crystal & symmetry & method & high-frequency relative permittivity \\
\hline
MgCd$_{2}$Co$_{2}$S$_{5}$ & I-42d, tetragonal & ML-HSE06 hybrid DFT & 5.18 \\